Source of all values: a machine-learned model estimating the named method's output, not calculations or measurements. Some random noise has been added.

The entry for the F$_\text{i}$-Mg$_\text{Ge}$ complex in germanium records the surrogate HSE06 E$_{bind}$ (neutral defects, positive = bound) as 1.75 eV.
In the surrogate HSE06 description of interstitial Nb next to interstitial W in diamond-cubic Ge (Fd-3m), the pairing energy for neutral pair from neutral constituents (energy cost of separating the pair) is 1.7 eV.
For reference, the surrogate HSE06 binding energy (positive if they attract) (between neutral defects) for a pair made of a vanadium interstitial and P at the Si position in zincblende SiGe (modeled as an ordered alloy) is about 1.0 eV.
Within surrogate HSE06, the binding energy of the complex for neutral defects (isolated defects minus complex) for Cu on Si's site next to interstitial S in diamond cubic Si (Fd-3m) comes to 1.7 eV.
Next is a nearest-neighbor Wᵢ–Ca_{Ge} pair in germanium, where surrogate HSE06 puts the E_b for neutral pair from neutral constituents (> 0 is attractive) at about 1.8 eV.
At the surrogate HSE06 level, the pairing energy (energy cost of separating the pair) for neutral defects for Fe on Ge's site next to interstitial C in diamond-cubic Ge (Fd-3m) is 2.4 eV.
Going by surrogate HSE06, the capture energy (drop in energy on adding one neutral interstitial to the neutral cluster) for a dopant-vacancy complex of composition BV in diamond-cubic Ge after capturing ruthenium at an interstitial site should be 4.36 eV.
The E$_{bind}$ (positive = bound) for neutral defects for a pair made of B at an interstitial site and vanadium substituting for Ge in zinc blende SiGe (F$\bar{4}$3m, cubic, ordered alloy), according to surrogate HSE06, is 1.93 eV.
Property: interstitial trapping energy; system: a dopant-vacancy complex of composition S3V in diamond-cubic Ge (Fd-3m, No. 227) with a single sulfur interstitial attached (remark: all defects neutral); surrogate HSE06 value: about 2.21 eV.
Surrogate HSE06 neutral-interstitial binding energy for the complex formed when a single sodium interstitial joins a vacancy with three B on neighbouring lattice sites in diamond cubic Si (Fd-3m, no. 227): 3.58 eV.
For Li_Ge-Al_Ge in zinc-blende SiGe (F4̄3m, no. 216, compositionally ordered alloy), the surrogate HSE06 Eb (energy released on pairing) for neutral pair from neutral constituents is about 0.74 eV.
The binding energy E<sub>b</sub> (neutral defects, positive = bound) that surrogate HSE06 assigns to the (Na<sub>i</sub>–Pd<sub>Ge</sub>) defect complex in zinc-blende SiGe (F-43m, ordered alloy structure) is about 1.3 eV.
